A fitted model's guesses for known or invented materials (not first-principles results):

At the ML-r2SCAN+rVV10 level, amorphous Ge–Te–Se (35 at.% Ge, 44 at.% Te and 21 at.% Se) (remark: a learned potential made the glass) shows a Young's modulus of 21.1 GPa. According to ML-DFT-r2SCAN, the (010) surface of Pt5Cu3 (P1) has a surface energy of 1.86 J/m2.